# Approximate values from a learned model for possibly hypothetical materials

When a-W0.78Ca0.22O2.56 is calculated with ML-r2SCAN with HSE06's shift (remark: a learned potential made the glass; this method failed a lab check), the predicted E_Tauc is 4.29 eV.
We ran ML-r2SCAN with HSE06's shift on a-Si0.43Ta0.42Zr0.15O2.21 (remark: a learned potential made the glass; this method failed a lab check) and found that its predicted E_Tauc is 5.09 eV.
We ran ML-r2SCAN with HSE06's shift on a-Ge43Sb11Te46 (remark: a learned potential made the glass; this method failed a lab check) and found that its predicted E_Tauc is 0.36 eV.
When a-Zr0.41Y0.37La0.16Hf0.06O1.735 is calculated with ML-r2SCAN with HSE06's shift (remark: a learned potential made the glass; this method failed a lab check), the predicted E_Tauc is 5.25 eV.
When a-Zr0.36Nb0.31Hf0.19Ti0.14O2.155 is calculated with ML-r2SCAN with HSE06's shift (remark: a learned potential made the glass; this method failed a lab check), the predicted E_Tauc is 4.29 eV.
When a-Ga5In20S71Se4 is calculated with ML-r2SCAN with HSE06's shift (remark: a learned potential made the glass; this method failed a lab check), the predicted E_Tauc is 1.87 eV.
When a-Ta0.61Si0.39OxNy (N/(N+O) = 0.34) is calculated with ML-r2SCAN with HSE06's shift (remark: a learned potential made the glass; this method failed a lab check), the predicted E_Tauc is 3.56 eV.
When amorphous Si62Zn30B8 oxide is calculated with ML-r2SCAN with HSE06's shift (remark: a learned potential made the glass; this method failed a lab check), the predicted E_Tauc is 4.80 eV.
When amorphous Ga76Hf24 oxide is calculated with ML-r2SCAN with HSE06's shift (remark: a learned potential made the glass; this method failed a lab check), the predicted E_Tauc is 4.07 eV.
When a-Ti0.57Ba0.4Sc0.03O1.585 is calculated with ML-r2SCAN with HSE06's shift (remark: a learned potential made the glass; this method failed a lab check), the predicted E_Tauc is 4.60 eV.
We ran ML-r2SCAN with HSE06's shift on a-Si0.73Hf0.27OxNy (N/(N+O) = 0.2) (remark: a learned potential made the glass; this method failed a lab check) and found that its predicted E_Tauc is 4.85 eV.
We ran ML-r2SCAN with HSE06's shift on a-Ge12S22Te66 (remark: a learned potential made the glass; this method failed a lab check) and found that its predicted E_Tauc is 0.68 eV.
When amorphous Hf78Nb22 oxide is calculated with ML-r2SCAN with HSE06's shift (remark: a learned potential made the glass; this method failed a lab check), the predicted E_Tauc is 4.38 eV.
When amorphous Bi52Ta27Hf21 oxide is calculated with ML-r2SCAN with HSE06's shift (remark: a learned potential made the glass; this method failed a lab check), the predicted E_Tauc is 3.78 eV.
When a-W0.58Si0.29Ca0.13OxNy (N/(N+O) = 0.51) is calculated with ML-r2SCAN with HSE06's shift (remark: a learned potential made the glass; this method failed a lab check), the predicted E_Tauc is 3.19 eV.
When amorphous Sn73As16Ga11 oxide is calculated with ML-r2SCAN with HSE06's shift (remark: a learned potential made the glass; this method failed a lab check), the predicted E_Tauc is 2.45 eV.
When a-Ge32Si38Te30 is calculated with ML-r2SCAN with HSE06's shift (remark: a learned potential made the glass; this method failed a lab check), the predicted E_Tauc is 0.65 eV.
We ran ML-r2SCAN with HSE06's shift on a-Ge4In7Sb9Se80 (remark: a learned potential made the glass; this method failed a lab check) and found that its predicted E_Tauc is 1.31 eV.
We ran ML-r2SCAN with HSE06's shift on amorphous Y58Bi32Ti10 oxide (remark: a learned potential made the glass; this method failed a lab check) and found that its predicted E_Tauc is 3.62 eV.
We ran ML-r2SCAN with HSE06's shift on amorphous Zr54Mg18Si15Ti13 oxide (remark: a learned potential made the glass; this method failed a lab check) and found that its predicted E_Tauc is 4.56 eV.
When a-Sn0.82Ca0.18OxNy (N/(N+O) = 0.55) is calculated with ML-r2SCAN with HSE06's shift (remark: a learned potential made the glass; this method failed a lab check), the predicted E_Tauc is 1.86 eV.
When a-Nb0.68Zr0.32O2.34 is calculated with ML-r2SCAN with HSE06's shift (remark: a learned potential made the glass; this method failed a lab check), the predicted E_Tauc is 4.24 eV.
When amorphous Ge35Sn8Te57 is calculated with ML-r2SCAN with HSE06's shift (remark: a learned potential made the glass; this method failed a lab check), the predicted E_Tauc is 0.31 eV.
When amorphous B47Si27Al26 oxynitride with 36% N is calculated with ML-r2SCAN with HSE06's shift (remark: a learned potential made the glass; this method failed a lab check), the predicted E_Tauc is 5.30 eV.
We ran ML-r2SCAN with HSE06's shift on a-Si0.59Zr0.41OxNy (N/(N+O) = 0.33) (remark: a learned potential made the glass; this method failed a lab check) and found that its predicted E_Tauc is 3.89 eV.
When a-Si0.71Ti0.18Y0.11O1.945 is calculated with ML-r2SCAN with HSE06's shift (remark: a learned potential made the glass; this method failed a lab check), the predicted E_Tauc is 4.73 eV.
We ran ML-r2SCAN with HSE06's shift on amorphous Ta38Ca29La17K16 oxide (remark: a learned potential made the glass; this method failed a lab check) and found that its predicted E_Tauc is 5.18 eV.
When a-B0.63Ge0.19Si0.12P0.06O1.715 is calculated with ML-r2SCAN with HSE06's shift (remark: a learned potential made the glass; this method failed a lab check), the predicted E_Tauc is 6.36 eV.
When amorphous Si50Ti45Al5 oxynitride with 53% N is calculated with ML-r2SCAN with HSE06's shift (remark: a learned potential made the glass; this method failed a lab check), the predicted E_Tauc is 3.29 eV.
When a-Ge39S38Si23 is calculated with ML-r2SCAN with HSE06's shift (remark: a learned potential made the glass; this method failed a lab check), the predicted E_Tauc is 1.00 eV.
When a-La23Sb33Te44 is calculated with ML-r2SCAN with HSE06's shift (remark: a learned potential made the glass; this method failed a lab check), the predicted E_Tauc is 1.08 eV.
We ran ML-r2SCAN with HSE06's shift on a-Ta0.82Lu0.09Bi0.09O2.32 (remark: a learned potential made the glass; this method failed a lab check) and found that its predicted E_Tauc is 4.56 eV.